Q: What does ML-HSE give for the (100) surface plane of Ge₂Te₃ (C2) (from the bulk band edges)?
A: The electron affinity is 4.07 eV.

Task: estimate the ML-HSE result for the (301̄) surface plane of LaNiPoO₆ (C2) (from the bulk band edges).
Answer: electron affinity 4.99 eV

Q: What does ML-r²SCAN give for the (001) surface of PbTi2O6 (C2/m) (from the bulk band edges)?
A: The electron affinity is 5.99 eV.

Task: estimate the ML-HSE result for the (102) surface of AlVO4 (P21/c) (from the bulk band edges).
Answer: electron affinity 5.35 eV

Task: estimate the ML-HSE result for the (011̄2) surface plane of Cd₂SrSeO₆ (R3̄) (from the bulk band edges).
Answer: electron affinity 3.51 eV

Task: estimate the ML-HSE result for the (102) surface plane of NaGa₃Se₅ (P2₁/c) (from the bulk band edges).
Answer: electron affinity 3.47 eV

Task: estimate the ML-r²SCAN+rVV10 result for the (0001) surface plane of Ge₂O₃ (R3̄) (from the bulk band edges).
Answer: electron affinity 2.35 eV

Task: estimate the ML-HSE result for the (101̄) surface plane of Li₂ZnSiTe₂Se₂ (C2/c) (from the bulk band edges).
Answer: electron affinity 3.37 eV

Q: What does ML-HSE give for the (010) surface plane of ZnMg₂Te₃ (Cc) (from the bulk band edges)?
A: The electron affinity is 3.14 eV.

Q: What does ML-HSE give for the (001) surface plane of ordered GaSb₀.₅P₀.₅ (I4̄2d) (from the bulk band edges)?
A: The electron affinity is 3.27 eV.

Q: What does ML-HSE give for the (011̄8) surface plane of NaAl₃O₆H₂ (R3̄m) (from the bulk band edges)?
A: The electron affinity is -0.01 eV.

Q: What does ML-HSE give for the (101) surface of BGa2P3 (Cc) (from the bulk band edges)?
A: The electron affinity is 3.60 eV.